Estimated by a model fitted to DFT

Within estimated r²SCAN+rVV10, Fe₃Si (110)/SrHCl (001) (remark: this method failed a lab check: work of separation) is found to have a work of separation of 0.43 J/m².

F-43m CuBr(110) on R-3m KBiS2(10-14) was studied in estimated r²SCAN+rVV10, where its work of separation equals 0.4 J/m².

Within estimated r²SCAN+rVV10, CuTe (001)/BiNbO₄ (110) (remark: this method failed a lab check: work of separation) is found to have a work of separation of 0.28 J/m².

Nb (110)/FeSe₂ (101) was studied in estimated r²SCAN+rVV10 (remark: this method failed a lab check: work of separation), where its work of separation equals 3.06 J/m².